Machine-learning estimates, not calculations

compound  functional  remark  work of separation [J/m²]
P6/mmm SrAg5(0001) on Pm-3m LaPd3(111)  ML-r2SCAN+rVV10  -  2.2
Ta(110) on HfSiO4(101)  ML-r2SCAN+rVV10  this method failed a lab check: a work of adhesion's change between two substrates  1.8
P63/mmc BaAgSb(0001) on P-3m1 SnS2(0001)  ML-r2SCAN+rVV10  -  0.7
P-3m1 SnSe2(0001) on P3121 BaZnO2(10-10)  ML-r2SCAN+rVV10  -  0.4
Fm-3m PbF2(110) on Pm-3m CsPbBr3(110)  ML-r2SCAN+rVV10  -  0.3
monoclinic Pd5B2(100) grown on B2 PrMg(110)  ML-r2SCAN+rVV10  -  3.1
cubic KBr(100) grown on tetragonal BaTiO3(100)  ML-r2SCAN+rVV10  -  0.4
hexagonal Ti2GaC(10-10) grown on MAX-phase V2GaC(10-10)  ML-r2SCAN+rVV10  -  4.8
β-Mo2N(001) grown on fcc Al(111)  ML-r2SCAN+rVV10  -  2.7
cubic La(110) grown on orthorhombic BaCO3(101)  ML-r2SCAN+rVV10  this method failed a lab check: work of separation  1
cubic ScSe(100) grown on trigonal MgBr2(0001)  ML-r2SCAN+rVV10  this method failed a lab check: work of separation  0.3
P212121 ZnO2H2(010) on R-3c CaCO3(10-14)  ML-r2SCAN+rVV10  -  1.1
P63/mmc CuS(0001) on Cmcm CaPtO3(010)  ML-r2SCAN+rVV10  this method failed a lab check: work of separation  2
cubic BaSe(100) grown on cubic BP(111)A  ML-r2SCAN+rVV10  -  0.7
tetragonal V8N(110) grown on cubic Ge(100)  ML-r2SCAN+rVV10  this method failed a lab check: work of separation  3.3
orthorhombic Ti9Se2(100) grown on cubic SrO(100)  ML-r2SCAN+rVV10  this method failed a lab check: work of separation  1.3
monoclinic Co2Al9(001) grown on monoclinic Cu2GeS3(010)  ML-r2SCAN+rVV10  this method failed a lab check: work of separation  1.5
orthorhombic BaCu2Se2(100) grown on cubic BeS(110)  ML-r2SCAN+rVV10  -  0.5
cubic TbNiSb(110) grown on rhombohedral Ba2PCl(10-14)  ML-r2SCAN+rVV10  -  1
cubic LuPd(110) grown on C40 NbGe2(0001)  ML-r2SCAN+rVV10  -  2.8
Cr(110) on RuB2(210) (ruthenium diboride structure)  ML-r2SCAN+rVV10  this method has passed no lab check, and failed one on pairs that react  3.9
Ca(111) on ZrSiO4(101)  ML-r2SCAN+rVV10  this method failed a lab check: a work of adhesion's change between two substrates  1.7
P-4m2 Si3Ge(112) [diamond structure (110)] on F-43m ZnS(100)  ML-r2SCAN+rVV10  -  1.7
cubic Nb3Pt(110) grown on fcc Cu(111)  ML-r2SCAN+rVV10  -  3.7